Machine-learning estimates, not calculations

F-43m CdTe(100) on Pnnm CaCl2(010) / estimated r2SCAN+rVV10 / work of interfacial separation: 0.23 J m-2
Na(100)/Y2Ge2O7(001) interface / estimated r2SCAN+rVV10 (remark: this method failed a lab check: work of separation) / work of interfacial separation: 0.77 J m-2